Surrogate-model predictions

Compound	Functional	Remark	Work of separation [J m⁻²]
Ce(001)/Sr-terminated cubic perovskite-structured SrMoO$_{3}$(001) stack	ML-predicted r2SCAN+rVV10	this method has passed no lab check, and failed one on pairs that react	1.4
Pnma SrGd2O4(001) on R-3 Ba2BiSbO6(11-20)	ML-predicted r2SCAN+rVV10	-	1.2
hexagonal WS$_{2}$(0001)/cubic ZnS(100) interface	ML-predicted r2SCAN+rVV10	-	0.3
cubic TiRu(110)/hexagonal Pd$_{2}$Ge(11$\bar{2}$1) interface	ML-predicted r2SCAN+rVV10	-	3.8
cubic CuAu$_{3}$(110)/monoclinic HfTe$_{3}$(001) interface	ML-predicted r2SCAN+rVV10	-	1.3
Fm-3m ZrN(100) on I4/mmm TiGa3(101)	ML-predicted r2SCAN+rVV10	-	1.9
tetragonal CuGaS$_{2}$(101)/tetragonal CaZnF$_{4}$(101) interface	ML-predicted r2SCAN+rVV10	-	1
Cmc21 Rb2S3(110) on C2/c BiVO4(110)	ML-predicted r2SCAN+rVV10	-	0.5
cubic Pt(111)/rhombohedral Ba$_{2}$BiSbO$_{6}$(10$\bar{1}$1) interface	ML-predicted r2SCAN+rVV10	this method failed a lab check: work of separation	1
cubic HgPo(110)/cubic LaNi$_{2}$(111) interface	ML-predicted r2SCAN+rVV10	-	2.3
cubic SrMg(110)/orthorhombic Cr$_{3}$C$_{2}$(001) interface	ML-predicted r2SCAN+rVV10	-	2.1
Pm-3n Nb3Ge(100) on Fm-3m Co(110)	ML-predicted r2SCAN+rVV10	-	4
cubic RhSi(111)/rhombohedral MoS$_{2}$(0001) interface	ML-predicted r2SCAN+rVV10	this method failed a lab check: work of separation	1.3
hexagonal C(0001)/hexagonal YCu$_{5}$(11$\bar{2}$1) interface	ML-predicted r2SCAN+rVV10	-	0.8
I4/mcm Ta2B(101) on I4/mcm TiSb2(110)	ML-predicted r2SCAN+rVV10	-	3.2
Pm-3m RbAu(100) on Fm-3m AgCl(100)	ML-predicted r2SCAN+rVV10	-	0.7
orthorhombic NiB(010)/cubic LuPd(111) interface	ML-predicted r2SCAN+rVV10	-	3
Fm-3m ErAs(100) on P6222 TaGe2(10-10)	ML-predicted r2SCAN+rVV10	-	1.8
Pm-3m SrTl(111) on R-3m PtCoO2(0001)	ML-predicted r2SCAN+rVV10	-	3.6
cubic LaNi$_{2}$(100)/cubic Cu(110) interface	ML-predicted r2SCAN+rVV10	-	3.1
Fm-3m Rh(110) on Pnma GeSe(100)	ML-predicted r2SCAN+rVV10	this method failed a lab check: work of separation	3
orthorhombic BaBr$_{2}$(100)/cubic RbCaF$_{3}$(100) interface	ML-predicted r2SCAN+rVV10	-	0.4
Fm-3m Rh(110) on P4/nmm LaCuOS(001)	ML-predicted r2SCAN+rVV10	this method failed a lab check: work of separation	2.7
cubic YPd$_{3}$(100)/tetragonal Ta$_{2}$Si(101) interface	ML-predicted r2SCAN+rVV10	-	4.1
TiSi$_{2}$(010) (Cmcm)/orthorhombic Co$_{2}$Si(100) interface	ML-predicted r2SCAN+rVV10	-	5.7
orthorhombic HfGe$_{2}$(010)/cubic NdPdBi(110) interface	ML-predicted r2SCAN+rVV10	this method failed a lab check: work of separation	2
hexagonal Cr$_{2}$AlC(0001)/cubic TbHg(100) interface	ML-predicted r2SCAN+rVV10	-	3.6
rhombohedral PdCoO$_{2}$(01$\bar{1}$2)/cubic ZnCr$_{2}$O$_{4}$(100) interface	ML-predicted r2SCAN+rVV10	this method failed a lab check: work of separation	1.7
V(110)/MnP-structured PtSi(111) stack	ML-predicted r2SCAN+rVV10	this method has passed no lab check, and failed one on pairs that react	4.2
orthorhombic PtGe$_{2}$(101)/cubic CuI(110) interface	ML-predicted r2SCAN+rVV10	this method failed a lab check: work of separation	0.7
trigonal PdTe$_{2}$(0001)/trigonal Mg$_{3}$Sb$_{2}$(0001) interface	ML-predicted r2SCAN+rVV10	this method failed a lab check: work of separation	0.7
Ce(001)/matlockite-structured LaOCl(001) stack	ML-predicted r2SCAN+rVV10	this method failed a lab check: a work of adhesion's change between two substrates	0.8